Rough figures, taken from calculations and perturbed at random

Task: estimate the approximate HSE06 result for C incorporated on the O sublattice paired with La incorporated on the Hf sublattice (CO–LaHf) in HfO<sub>2</sub> (Pca2<sub>1</sub>, #29).
Answer: binding energy (positive if they attract) (Fermi level at the conduction band's bottom) -1.14 eV

Q: What does approximate HSE06 give for Ti incorporated on the Si sublattice paired with a C vacancy defect (TiSi–VC) in 4H-SiC?
A: The transition level above valence band (+1/0) is 0.55 eV.